Rough figures, taken from calculations and perturbed at random

{"formula": "wurtzite aluminum nitride", "case": "nearest-neighbor Hf_Al–Zr_Al pair", "xc": "approximate DFT-HSE06", "(+/0) defect level above the top of the valence band [eV]": 3.98}
{"formula": "HfO2", "sg": "Pca21", "case": "F on O's site next to La on Hf's site", "xc": "approximate DFT-HSE06", "(+/0) defect level above the top of the valence band [eV]": 0.48}